Neural-network predictions for possibly hypothetical materials.

formula	space group	case	theory	E_f [eV]
rhombohedral La3Ti6Nb2Cu4Pd3	R-3	neutral Cu vacancy defect, Cu-rich	ML-r2SCAN meta-GGA	1.52
Li2VO3	C2/m	neutral O vacancy, O-rich	ML-r2SCAN meta-GGA	4.67
rhombohedral Au2AsSe	R-3m	neutral Se vacancy defect, Se-rich	ML-r2SCAN meta-GGA	0.89
tetragonal K2SrU2O7	I4/mmm	neutral O vacancy defect, O-rich	ML-r2SCAN+U	5.30